These calculated values have been blurred a little, so none is exact.

When interstitial Ca (Ca<sub>i</sub>) diffusion in Si<sub>2</sub>N<sub>2</sub>O (Cmc2<sub>1</sub>, orthorhombic, doubly positive) is treated with approximate HSE06, the migration barrier along [0 0 1] is about 1.47 eV.
The short answer is that the approximate r2SCAN migration energy barrier E<sub>m</sub> parallel to the (0 0 1) plane for interstitial In (In<sub>i</sub>) diffusion in BeO (P6<sub>3</sub>mc, wurtzite, triply positive) (remark: In r2SCAN a form with the displaced host atom further from the guest, or the host further rearranged, lies up to 0.2 eV below the lowest compact form) is 2.45 eV.
Based on approximate r2SCAN, the migration energy barrier E<sub>m</sub> parallel to the (0 0 1) plane for interstitial W (W<sub>i</sub>) diffusion in AlN (P6<sub>3</sub>mc, wurtzite, doubly positive, unpaired electrons: 2) is estimated at about 1.9 eV.
Density functional theory with approximate HSE06 puts the migration barrier along [1 0 0] for interstitial Cr (Cr<sub>i</sub>) diffusion in HfZrO<sub>4</sub> (Pc, ordered ferroelectric, triply positive, unpaired electrons: 3) at about 4.06 eV.
The approximate r2SCAN prediction for the migration barrier along [0 0 1] of diffusion of Sn-site Hf via Sn vacancies in SnO<sub>2</sub> (P4<sub>2</sub>/mnm, rutile, net charge -4) (remark: r2SCAN's barrier changed by -0.36 eV from the smaller supercell to the larger, so it may not be converged in the cell's size) is 3.6 eV.
For the E<sub>m</sub> (3D) for Ar migration by the interstitial mechanism in MgO (Fm-3m, rock-salt, charge 0), the approximate HSE06 value is 0.12 eV.
Approximate HSE06 predicts the migration barrier along [0 0 1] for interstitial Zr (Zr<sub>i</sub>) diffusion in GeO<sub>2</sub> (P3<sub>1</sub>21, α-quartz, net charge +4) to be about 0.8 eV.
The table lists the approximate r2SCAN migration barrier along [0 0 1] for Si migration by the interstitial mechanism in GeO2 (P42/mnm, rutile, charge +4) as about 1.01 eV.
For interstitial F (F<sub>i</sub>) diffusion in Sc<sub>2</sub>O<sub>3</sub> (Ia-3, bixbyite, singly negative), approximate r2SCAN gives the E<sub>m</sub> (3D) as 1.90 eV.
As for diffusion of As-site P via As vacancies in GaAs (F-43m, zinc-blende, singly negative), the E<sub>m</sub> (3D) with approximate r2SCAN comes out at about 2.59 eV.
Method: approximate HSE06; property: migration energy barrier E<sub>m</sub> parallel to the (0 0 1) plane; structure: interstitial Ti (Ti<sub>i</sub>) diffusion in YOF (R-3m, rhombohedral, net charge +4) (remark: r2SCAN's barrier changed by +0.55 eV from the smaller supercell to the larger, so it may not be converged in the cell's size; In r2SCAN a form with the displaced host atom further from the guest, or the host further rearranged, lies up to 0.8 eV below the lowest compact form; In r2SCAN the search met a form with two or more host atoms on other elements' sites, 3.5 eV under the path's top; The r2SCAN search in 96 sites also met a path whose top is at only about 2.0 eV); value: 2.56 eV.
Based on approximate r2SCAN, the migration energy barrier E<sub>m</sub> parallel to the (0 0 1) plane for interstitial Ge (Ge<sub>i</sub>) diffusion in InGaAs<sub>2</sub> (P-4m2, ordered zinc-blende, doubly positive) is estimated at about 0.9 eV.
For a system consisting of diffusion of Ga-site Al via Ga vacancies in GaAs (F-43m, zinc-blende, triply negative), the approximate r2SCAN E<sub>m</sub> (3D) is about 2.01 eV.
